Approximate values: calculated results with some random noise added.

For the transition level ε(1+/1-) measured down from the CBM for the S-Y pair (S_{O}–Y_{Hf}) in baddeleyite-type HfO2 (remark: a level of S_O–Y_Hf may be missing), the approximate hybrid DFT (HSE06) value is 3.28 eV.
If approximate hybrid DFT (HSE06) is used for the N vacancy (V_{N}) in sinoite (Si2N2O) (remark: v_N(0) can rearrange into a lower defect; v_N can rearrange into a lower defect), the resulting transition level ε(0/1-) measured down from the CBM is about 2.60 eV.
For the N-vacancy pair (N_{O}–V_{Mg}) in B1 MgO (remark: N_O–v_Mg can rearrange into a lower defect), the transition level ε(2-/3-) measured down from the CBM at the approximate hybrid DFT (HSE06) level of theory is 2.13 eV.
The value we adopt for the approximate hybrid DFT (HSE06) transition level ε(1-/2-) measured down from the CBM of Al on C's site next to O on C's site in C (Fd-3m) is 0.3 eV.
Evaluating the transition level ε(2+/1+) measured down from the CBM for N on O's site next to a vacancy of O in rutile SnO2 (P42/mnm) with approximate hybrid DFT (HSE06) gives about 1.25 eV.
Result for N on Se's site next to a vacancy of Se in 2H-WSe2 (P63/mmc), approximate hybrid DFT (HSE06) level, transition level ε(0/1-) measured down from the CBM: 0.75 eV.
System: the vacancy-F pair (V_{Si}–F_{i}) in zincblende SiGe (ordered alloy structure) (remark: v_Si–F_i(-1) can rearrange into a lower defect; v_Si–F_i(-2) can rearrange into a lower defect); functional: approximate hybrid DFT (HSE06); transition level ε(1-/2-) measured down from the CBM: 0.44 eV.
With approximate hybrid DFT (HSE06), the transition level ε(1+/1-) measured down from the CBM for the Zr-H pair (Zr_{Hf}–H_{i}) in baddeleyite-type HfO2 is 1.2 eV.
The approximate hybrid DFT (HSE06) number for the transition level ε(2+/1+) measured down from the CBM of the C-vacancy pair (C_{Ga}–V_{Ga}) in hexagonal GaN is 2.5 eV.
Modelling Sb on Si's site next to interstitial Si in diamond cubic Si (Fd-3m) (remark: the host may rearrange around Sb_Si–Si_i(-1)) with approximate hybrid DFT (HSE06), one finds that the transition level ε(0/1-) measured down from the CBM is about 0.51 eV.
